All results below come from a machine-learned surrogate that estimates what the named method would give; none is a calculation or measurement. Some random noise has been added.

In the case of the Ag(111)/delafossite-type PtCoO2(01-12) junction incorporating an amount of H equivalent to 3/4 ML (remark: not checked against measurements), the work of separation from estimated r2SCAN is 1.01 J/m2.
The table lists the estimated r2SCAN relaxed work of separation (cost per unit area of detaching the film, with the impurity on the more favourable face) for the Ru(0001)/TiSi2(010) (C54 structure) stack with 1/2 ML of N between the layers (remark: not checked against measurements) as 2.8 J/m².
Estimated r2SCAN+rVV10 work of separation (relaxed, with the impurity staying on whichever surface gives the lower energy) for the Cd(0001)/Al-ended AlB2(0001) (aluminium diboride structure) stack with B at a coverage of 0.43 ML between the layers (remark: this method has passed no lab check, and failed one on pairs that react): 0.3 J/m2.
Based on estimated HSE06, the pair binding energy for the nearest-neighbour configuration of the Hf_Zr substitutional defect and Te substituting for O in ZrSiO4 (I41/amd) (remark: all defects neutral) is estimated at 0.3 eV.
Method: estimated r2SCAN+rVV10; property: work of separation (relaxed separated slabs minus the joined interface, per unit area, with the impurity on its preferred side); structure: Mo(110) on Na2O(111) (antifluorite structure) with C at 11.5 atoms per nm² where the two meet (remark: this method failed a lab check: a work of adhesion's change between two substrates); value: 1.2 J/m2.
This section concerns an interstitial Sc atom at the boundary between Si(001) and a film of RhSb (relaxed from COD 9009911) (remark: an idealized interface), whose segregation energy per atom (most stable interface position minus a position inside the semiconductor) in estimated r2SCAN is -2.7 eV.
The estimated HSE06 value of the pair binding energy for a single Ta atom replacing In directly beside one Se atom in place of a host P atom in zinc-blende InP (remark: all defects neutral) is 0.09 eV.
Applied to a defect pair in InP with the Zr-on-In substitution next to a single Hf atom replacing In, estimated HSE06 gives the pair dissociation energy (energy needed to split the neutral pair into isolated neutral defects) as 0.3 eV.
If you need the pair binding strength (energy by which the neutral pair lies below its separate neutral constituents) for an added Cr atom on top of the layer adjacent to a single Co adatom in monolayer MoTe2, estimated HSE06 gives 0.39 eV.
Question: For a cluster of four Ge substituted next to a vacancy in silicon with W at an interstitial site attached, what is the interstitial detachment energy (cost of moving the added interstitial far from the cluster, all species neutral) in estimated HSE06? Answer: 2.6 eV.
According to estimated HSE06, the incremental binding energy (separate cluster and interstitial minus the combined complex, all neutral) for the Se3V complex in germanium with an interstitial Cr atom attached equals 1.90 eV.
